# Surrogate-model predictions (not simulated directly)

formula	space group	case	functional	formation energy of a close antisite pair [eV]
iridium boride (Ir₃B)	I4/mcm	single Ir ↔ B site swap, charge: 0	ML-r2SCAN	2.26